Surrogate-model predictions (not simulated directly)

[ML-DFT-r2SCAN] tetragonal Bi2CuO4 [#130], single Bi ↔ Cu site swap, charge: 0: energy required to interchange two atoms on nearby lattice sites = 2.6 eV
[ML-DFT-r2SCAN] monoclinic CaSn2O5 [#15], single Ca ↔ Sn site swap, charge: 0: energy required to interchange two atoms on nearby lattice sites = 2.1 eV